These calculated values have been blurred a little, so none is exact.

According to approximate r²SCAN+rVV10 with HSE06 band edges, the valence band step from GeH to SiH for GeH on SiH (remark: this method failed a lab check: barrier for holes) equals about -0.48 eV.
For a system consisting of 1L-PtSSe/1L-PtTe2 (remark: this method failed a lab check: barrier for holes), the approximate r²SCAN+rVV10 with HSE06 band edges valence band step from PtSSe to PtTe2 is 1.0 eV.
What does approximate r²SCAN+rVV10 with HSE06 band edges give for the valence band step from SiH to Bi2Se3 of 1L-SiH/1L-Bi2Se3 (remark: this method failed a lab check: barrier for holes)? -0.59 eV.
Modelling 1L-PtSSe/1L-W0.75Mo0.25Se2 (remark: this method failed a lab check: barrier for holes) with approximate r²SCAN+rVV10 with HSE06 band edges, one finds that the valence band step from PtSSe to Mo0.25W0.75Se2 is about 0.6 eV.
The entry for ZrNCl on MoSi2N4 (remark: this method failed a lab check: barrier for holes) records the approximate r²SCAN+rVV10 with HSE06 band edges valence band step from ZrNCl to MoSi2N4 as about 1.5 eV.
[approximate r²SCAN+rVV10 with HSE06 band edges] The valence band step from phosphorene to BiOBr for 1L-phosphorene/1L-BiOBr (remark: this method failed a lab check: barrier for holes) is about -2.74 eV.
Approximate r²SCAN+rVV10 with HSE06 band edges valence band step from GeBi2Te4 to CdI2 for 1L-GeBi2Te4/1L-CdI2 (remark: this method failed a lab check: barrier for holes): about -1.39 eV.
We report the approximate r²SCAN+rVV10 with HSE06 band edges valence band step from Mo0.25W0.75S2 to HfSe2 for 1L-W0.75Mo0.25S2/1L-HfSe2 (remark: this method failed a lab check: barrier for holes) as 0.2 eV.
Approximate r²SCAN+rVV10 with HSE06 band edges puts the valence band step from ZrSe3 to ZrSe2 for 1L-ZrSe3/1L-ZrSe2 (remark: this method failed a lab check: barrier for holes) at about 0.6 eV.
The value we adopt for the approximate r²SCAN+rVV10 with HSE06 band edges valence band step from MoSTe to Mo0.25W0.75S2 of 1L-MoSTe/1L-W0.75Mo0.25S2 (remark: this method failed a lab check: barrier for holes) is about -1.37 eV.
Approximate r²SCAN+rVV10 with HSE06 band edges | 1L-BiOCl/1L-W0.75Mo0.25S2 (remark: this method failed a lab check: barrier for holes) | valence band step from BiOCl to Mo0.25W0.75S2 | about 2.1 eV
